Surrogate-model predictions for known or invented materials (not simulated directly).

| compound | symmetry | case | method | remark | result |
|---|---|---|---|---|---|
| monoclinic LiMnP2O7 | C2 | tin at the manganese position, at the chemical potential limit most favorable to the defect | ML-r2SCAN with HSE06 band edges | further charges may be stable | formation energy ΔEf with the Fermi level at the center of the bandgap 0.64 eV |
| orthorhombic Cd2ZnTe2Se | Cmc2_1 | tin at the tellurium position, at the chemical potential limit most favorable to the defect | ML-r2SCAN+rVV10 with HSE06 band edges | further charges may be stable | formation energy ΔEf with the Fermi level at the center of the bandgap 1.88 eV |
| BaSrLaBiO6 | Pc | Li on Sr's site | an ML model of the study of a defect (r2SCAN, against HSE06's band edges) | further charges may be stable | energy of formation of the defect with the Fermi energy at the gap centre, in the growth limit that favours it 1.12 eV |
| monoclinic ZrSnF6 | P2/c | rhodium at the zirconium position, at the chemical potential limit most favorable to the defect | ML-r2SCAN+rVV10 with HSE06 band edges | further charges may be stable | formation energy ΔEf with the Fermi level at the center of the bandgap 1.01 eV |